# Predictions of a model fitted to DFT for materials that may not exist (not simulated directly)

ML-DD-RSH-CAM gives the point defect Li_Cd in Cd2GeSiAs4 (I-4) (remark: further charges may be stable) an acceptor ionization energy (0/-) of 0.00 eV. ML-DD-RSH-CAM predicts that the point defect Cd_Te in Cd4CaTe5 (R3m) (remark: further charges may be stable) has an acceptor ionization energy (0/-) of 2.12 eV. ML-r²SCAN+rVV10 with HSE06 band edges gives the point defect F_Te in TiGeTe6 (C2/m) (remark: further charges may be stable) an acceptor ionization energy (0/-) of 0.29 eV. ML-DFT-HSE06 gives the point defect Zr_La in Ag2La2O2TeSe (P4mm) (remark: further charges may be stable) an acceptor ionization energy (0/-) of 2.03 eV. ML-DD-RSH-CAM predicts that the point defect V_Ni in Ga2NiAgS4 (I-4) (remark: further charges may be stable) has an acceptor ionization energy (0/-) of 1.09 eV. ML-DFT-HSE06 predicts that the point defect V_P in CdAl6MgSi6P10 (P-1) (remark: further charges may be stable) has an acceptor ionization energy (0/-) of 1.09 eV. ML-r²SCAN with HSE06 band edges gives the point defect B_S in Ba3B2S6 (C2/c) (remark: further charges may be stable) an acceptor ionization energy (0/-) of 2.56 eV. ML-r²SCAN with HSE06 band edges predicts that the point defect Al_Si in LiSi2N3 (Cmc21) (remark: further charges may be stable) has an acceptor ionization energy (0/-) of 1.13 eV. ML-DFT-HSE06 predicts that the point defect W_H in C20H13NO2 (P21) (remark: further charges may be stable) has an acceptor ionization energy (0/-) of 2.72 eV. ML-DFT-HSE06 gives B on C's site in SrIn2C2 (P63/mmc) (remark: further charges may be stable) an acceptor ionization energy (0/-) of 0.23 eV. ML-DFT-HSE06 gives N on Te's site in Cu2CaSiTe4 (I-42m) (remark: further charges may be stable) an acceptor ionization energy (0/-) of 0.07 eV. ML-r²SCAN with HSE06 band edges predicts that the point defect Si_i in BaSiN2O8 (C2/m) (remark: further charges may be stable) has an acceptor ionization energy (0/-) of 4.03 eV.